Surrogate-model predictions for real and hypothetical materials (not calculations):

* rubidium fluoroborate [Pnma], F-site vacancy: ML-HSE06 (remark: further charges may be stable) E(0/1-) - E_VBM 8.68 eV
* CaSnO3 [Pnma], Cl on O's site: ML-r²SCAN with HSE06 band edges (remark: further charges may be stable) E(0/1-) - E_VBM 4.21 eV
* MoSeS [R3m], interstitial H: ML-DD-RSH-CAM (remark: further charges may be stable) E(0/1-) - E_VBM 1.21 eV
* Cu₂MgGeTe₄ [I4̄2m], Te-site Br: ML-HSE06 (remark: further charges may be stable) E(0/1-) - E_VBM 0.69 eV
* Tm₆UO₁₂ [R3̄], U-site W: ML-DD-RSH-CAM (remark: further charges may be stable; 4f levels left out) E(0/1-) - E_VBM 4.55 eV
* Zn₄GeSiS₄ [R3m], Si-site vacancy: ML-r²SCAN with HSE06 band edges (remark: further charges may be stable) E(0/1-) - E_VBM 0.98 eV
* CaBeC2N4 [I-4], N vacancy: ML-DD-RSH-CAM (remark: further charges may be stable) E(0/1-) - E_VBM 5.43 eV
* SrSnB₁₂ [Fm3̄m], B self-interstitial: ML-HSE06 (remark: further charges may be stable) E(0/1-) - E_VBM 1.22 eV
* Ca5Sn2As6 [Pbam], Li on Ca's site: ML-r²SCAN+rVV10 with HSE06 band edges (remark: further charges may be stable) E(0/1-) - E_VBM 0.01 eV
* CaPt₃O₆ [Cmmm], Ca-site vacancy: ML-r²SCAN with HSE06 band edges (remark: further charges may be stable) E(0/1-) - E_VBM 0.03 eV
* lanthanum rhodium oxide [Pnma], O-site Cl: ML-HSE06 (remark: further charges may be stable) E(0/1-) - E_VBM 1.99 eV
* Sr₇Zr(BO₃)₆ [R3̄], Zr-site Er: ML-r²SCAN with HSE06 band edges (remark: further charges may be stable; 4f levels left out) E(0/1-) - E_VBM 1.35 eV
* Hf₇ZrO₁₆ [P1], Hf-site W: ML-r²SCAN with HSE06 band edges (remark: further charges may be stable) E(0/1-) - E_VBM 4.52 eV
* corundum-type Mg₄Nb₂O₉, Mg-site Li: ML-HSE06 (remark: further charges may be stable) E(0/1-) - E_VBM 0.69 eV
* CaB4O7 [Pnma], interstitial O: ML-HSE06 (remark: further charges may be stable) E(0/1-) - E_VBM 4.13 eV
* MgBO2F [I-42m], interstitial F: ML-HSE06 (remark: further charges may be stable) E(0/1-) - E_VBM 1.89 eV
* MgAu₂F₈ [P2₁/c], Mg-site Li: ML-DD-RSH-CAM (remark: further charges may be stable) E(0/1-) - E_VBM 2.55 eV
* HgIn4As4Se [R3m], N on Se's site: ML-HSE06 (remark: further charges may be stable) E(0/1-) - E_VBM 0.03 eV
* Mg8Hg3CdS12 [P1], Li on Hg's site: ML-r²SCAN+rVV10 with HSE06 band edges (remark: further charges may be stable) E(0/1-) - E_VBM 0.76 eV
* Ga₂SbS₄ [P4/nnc], Ga-site vacancy: ML-HSE06 (remark: further charges may be stable) E(0/1-) - E_VBM 0.72 eV
* RbBSe3 [P21/c], interstitial H: ML-HSE06 (remark: further charges may be stable) E(0/1-) - E_VBM 0.87 eV
* dicalcium germanate [Pnma], Ca-site Li: ML-HSE06 (remark: further charges may be stable) E(0/1-) - E_VBM 1.09 eV
* aluminum(III) oxide [R3̄c], Al-site Ca: ML-PBE0 (remark: further charges may be stable) E(0/1-) - E_VBM 1.43 eV
* CuBSe₂ [Pna2₁], B-site Be: ML-r²SCAN with HSE06 band edges (remark: further charges may be stable) E(0/1-) - E_VBM 0.06 eV
* gold(III) phosphate [C2/c], O-site vacancy: ML-r²SCAN with HSE06 band edges (remark: further charges may be stable) E(0/1-) - E_VBM 3.15 eV
* CuPO₃CH₃ [P6₃], C antisite on the O site: ML-HSE06 (remark: further charges may be stable) E(0/1-) - E_VBM 2.81 eV
* Ag₂ZnSiS₄ [Pc], Zn-site Fe: ML-r²SCAN with HSE06 band edges (remark: further charges may be stable) E(0/1-) - E_VBM 2.68 eV
* LaMg₂NbN₄ [Pmn2₁], Mg-site Li: ML-r²SCAN with HSE06 band edges (remark: further charges may be stable) E(0/1-) - E_VBM 0.44 eV
* Sr₂CaO₃ [P3̄m1], O-site Cl: ML-r²SCAN with HSE06 band edges (remark: further charges may be stable) E(0/1-) - E_VBM 5.12 eV
* GaAlSb₂ [P4̄m2], Sb-site vacancy: ML-r²SCAN with HSE06 band edges (remark: further charges may be stable) E(0/1-) - E_VBM 0.63 eV
* digallium trisulfide [Imm2], Ga-site Mg: ML-r²SCAN with HSE06 band edges (remark: further charges may be stable) E(0/1-) - E_VBM 0.79 eV
* scandium orthovanadate [I4₁/a], vanadium-site Cr: ML-r²SCAN with HSE06 band edges (remark: further charges may be stable) E(0/1-) - E_VBM 2.75 eV